Machine-learning estimates, not calculations

estimated r2SCAN+rVV10 predicts that cubic PtSn₂(110)/rutile-type IrO₂(110) has a work of separation of 1.91 J/m².
estimated r2SCAN+rVV10 predicts that tetragonal LaOBr(001)/tetragonal SrHBr(001) has a work of separation of 0.51 J/m².